Properties predicted by machine learning for known or invented materials.

| crystal | theory | result |
|---|---|---|
| Mg2Sn (110)/GaAs (100) interface, fit 2 | ML-r²SCAN+rVV10 with HSE06 band edges | barrier height for holes going from Mg2Sn to GaAs 0.62 eV |
| P-3m1 SrMg2Sb2(10-11) on Cmce Bi2TeO6(010) | ML-r²SCAN+rVV10 with HSE06 band edges | barrier height for holes going from SrMg2Sb2 to Bi2TeO6 2.43 eV |